# A fitted model's guesses for known or invented materials (not first-principles results)

Formula & Symmetry & Case & Method & Remark & Result \\
\hline
MgCd2Se3 & Imm2 & Cd on Se's site & ML-r2SCAN+rVV10 with HSE06 band edges & further charges may be stable & E$_c$ − ε(+1/0) 0.53 eV \\
MnRhPt & Pmm2 & - & ML-r2SCAN & - & minimum principal-axis bare plasma energy ħω_p,min 2.81 eV \\
NbTc$_2$Ni$_3$P$_2$W & Pm & - & ML-r2SCAN & - & interband ε$_2$ at 0.5 eV 70 \\
PtSi (101) (Pnma)/AlAs (100) (F$\bar{4}$3m) & - & - & ML-r2SCAN+rVV10 with HSE06 band edges & this method failed a lab check & Φ$_{Bp}$ 0.87 eV \\